At the ML-r2SCAN+rVV10 level, orthorhombic Cu7 In3 Ni8 (010) [Cmmm, #65] shows a surface energy γ of 1.80 J/m^2.
At the ML-HSE06 level, monoclinic Lu1 Nb7 O32 Si8 [C2, #5] shows a predicted bandgap energy of 1.41 eV.
According to ML-r2SCAN, tetragonal Al1 Ga1 Ge1 Mn1 Sm1 [P4/nmm, #129] has a formation energy per atom of -0.54 eV atom⁻¹.
At the ML-r2SCAN level, tetragonal As4 Ca2 Li4 Ni6 S13 (100) [I-42m, #121] shows an E_vac − E_VBM of 4.89 eV.